These calculated values have been blurred a little, so none is exact.

The approximate r2SCAN with HSE06 band edges result for the hole barrier of crystalline Ta in contact with Al2O3, interfacial oxygen 2 nm⁻² (remark: a learned potential made the glass; doubtful) is about 4.47 eV.
The value we adopt for the approximate r2SCAN+rVV10 with HSE06 band edges valence offset (film less substrate) of Pnma LaInO3(110) on P63/mmc LiNbO2(0001) is -2.07 eV.
Result for diffusion of Cu-site Ga via Cu vacancies in fcc Cu, approximate DFT (r2SCAN) level, activation energy of diffusion: 1.80 eV.
If approximate DFT (r2SCAN) is used for Sb substituting for Ge or Si at the Si/Si0.75Ge0.25(001) interface (1.66×10¹⁴/cm²) (remark: the alloy is an ordered stand-in), the resulting segregation energy (from the interior of Si) is about 0.0 eV.
The short answer is that the approximate dielectric-dependent hybrid with spin–orbit coupling hole barrier from the first layer into the second for the interface of SrTiO3 with PbZr0.5Sn0.5O3 grown on KTaO3(001) is about -0.23 eV.
Method: approximate r2SCAN+rVV10 with HSE06 band edges; property: conduction offset (film less substrate); structure: Pmn21 Cu3PSe4(110) on Pmc21 AlGaN2(010) [wurtzite (10-10)]; value: -1.21 eV.
If you need the hole barrier from the lower sheet into the upper for the PtTeSe/PdS2 vdW heterojunction (remark: this method failed a lab check: barrier for holes), approximate r2SCAN+rVV10 with HSE06 band edges gives -0.85 eV.
At the approximate DFT (r2SCAN) level, the lowest energy found relative to the nearest pair (charge 0, 3.56 Å apart) for a Ge_C-Ge_C pair in C (Fd-3m, #227) is about -2.7 eV.
This section concerns a H_i-As_Ga pair in zinc-blende GaAs (F-43m, #216), whose transition level above valence band (+1/-1) in approximate DFT (r2SCAN) is about 0.67 eV.
The binding energy (positive if they attract) (Fermi level at the conduction band's bottom) for a Ge_Al-Be_Al pair in 2H-AlN, according to approximate hybrid DFT (HSE06), is -0.13 eV.
In this work, the hole barrier for Pnnm CrB4(001) deposited on P63/mmc MoTe2(0001) (remark: this method failed a lab check: a barrier's change between two metals on one substrate) at the approximate r2SCAN+rVV10 with HSE06 band edges level is 1.16 eV.
For the shift of the electron barrier of Ga_Si at the a-Zr0.50Si0.50/Si contact (plane 4, site 1, 4 Si neighbours, sample 1), approximate r2SCAN (VASP, relaxed, k points: 6) yields 0.62 eV.
For diffusion of Ti-site Al via Ti vacancies in hcp Ti, approximate DFT (r2SCAN) gives the vacancy formation energy as about 2.51 eV.
Note that the approximate DFT (r2SCAN) transition level above valence band (+1/0) for C on N's site next to O on N's site in wurtzite GaN (P63mc) is -0.05 eV.
We report the approximate DFT (r2SCAN) lowest energy found relative to the nearest pair (charge -2, 4.07 Å apart) for C on O's site next to Zr on Hf's site in HfO2 (Pca21) as about 0.10 eV.
